Crystal	Space group	Theory	Remark	Highest phonon wavenumber at q = 0 (without LO–TO splitting) [cm-1]
Ca4HfZrO8	Pbam	ML-PBEsol+U	without LO-TO splitting	690
Tl2PuO2Cl4	No. 2	ML-r2SCAN+U	without LO-TO splitting	767
Y2Cu2O5	No. 59	ML-r2SCAN meta-GGA	without LO-TO splitting	653
InAsSe2S2	No. 2	ML-r2SCAN+rVV10	without LO-TO splitting	389
La4Ho2C3F6	No. 164	ML-r2SCAN meta-GGA	without LO-TO splitting	550
Nb2PtPb2N2O13	No. 15	ML-HSE06 hybrid DFT	without LO-TO splitting	1274
SrGeIrO6	No. 42	ML-r2SCAN meta-GGA	without LO-TO splitting	766
AuCrP2Se6	No. 5	ML-r2SCAN+rVV10	without LO-TO splitting	497
Ba2WO5	P212121	ML-r2SCAN meta-GGA	without LO-TO splitting	855
Li4NpO5	No. 87	ML-r2SCAN meta-GGA	without LO-TO splitting	681
Li4O(O2)	No. 187	ML-r2SCAN meta-GGA	without LO-TO splitting	808
Bi2MgZrO6	No. 14	ML-HSE06 hybrid DFT	without LO-TO splitting	659